Learned estimates of DFT results for possibly hypothetical materials (not simulated directly):

When rhombohedral barium silver phosphide (Ba2AgP) (space group R3m) is calculated with ML-r2SCAN meta-GGA, the c-axis electron effective mass is 0.6 m_0.